None of the values below was calculated or measured; each is a machine-learned estimate of what the named method would yield. Some random noise has been added.

With exchange and correlation described by ML-r2SCAN, the relaxed interfacial work of separation for Li(110) on Nb-ended aluminium diboride-type NbB2(0001) with 3.6 H atoms per square nanometre between them (remark: not checked against measurements) is about 2.0 J/m².
For Sn(100) deposited over H at 5.6 atoms per nm² on LiF(001) (rock salt structure) (remark: this method failed a lab check: a work of adhesion's change between two substrates), we find the ML-r2SCAN+rVV10 relaxed separation work to be 0.1 J/m2.
Using ML-r2SCAN+rVV10, we find that the relaxed film-substrate work of separation for Ag(111) on TiN(110) (rock salt structure) with a sheet density of 3.3e14 O atoms per cm² where the two meet (remark: this method has passed no lab check, and failed one on pairs that react) is 1.3 J/m².
Our ML-r2SCAN estimate of the relaxed adhesion energy (work per area to split the interface, minimized over which surface keeps the impurity) for the Pd(001)/B-ended CuAl2-type Mo2B(001) junction incorporating Si at a dose of 1.3e15 cm^-2 (remark: not checked against measurements) is 3.09 J/m2.
With exchange and correlation described by ML-r2SCAN+rVV10, the work of separation (relaxed, with the impurity staying on whichever surface gives the lower energy) for Nb(110) deposited over 12.6 atoms/nm² of H on fluorite-type CaF2(111) (remark: this method failed a lab check: a work of adhesion's change between two substrates) is 0.6 J/m2.
When the Ag(111)/rock salt-type VN(001) boundary decorated with P impurities at 4.8e14 cm⁻² (remark: this method has passed no lab check, and failed one on pairs that react) is treated with ML-r2SCAN+rVV10, the relaxed work of separation (impurity left on the energetically preferred surface) is about 1.1 J/m2.
ML-r2SCAN+rVV10 | orthorhombic perovskite-type CaTiO3(100) coated with Rh(001), with an amount of S equivalent to 0.67 ML at the boundary (remark: this method failed a lab check: a work of adhesion's change between two substrates) | film-substrate work of separation (including relaxation, with the impurity remaining on the surface where it is more stable) | 0.46 J/m2
For a layer of Bi(0001) on a substrate of WO3(-101) (monoclinic tungsten trioxide structure) with a sheet density of 5.3e14 C atoms per cm² sandwiched between them (remark: not checked against measurements), the impurity-modified work of separation at the ML-r2SCAN level of theory is about 0.1 J/m².
System: Rh(001) on B-ended aluminium diboride-type NbB2(0001) with 8.6 atoms of S per square nanometre between them (remark: this method has passed no lab check, and failed one on pairs that react); functional: ML-r2SCAN+rVV10; relaxed separation work (lower of the values for leaving the impurity on the film or on the substrate): 0.4 J/m².
System: the Zn(0001)/Ti-ended Ti2AlC(0001) (211 MAX structure) boundary decorated with 8.9 Cr atoms per square nanometre (remark: this method has passed no lab check, and failed one on pairs that react); functional: ML-r2SCAN+rVV10; relaxed work of adhesion: about 3.57 J/m2.
The ML-r2SCAN relaxed separation work for the Ir(001)/TiO2-ended BaTiO3(001) (cubic perovskite structure) junction incorporating Zr impurities at 3.2e14 cm⁻² (remark: not checked against measurements) is about 2.1 J/m².
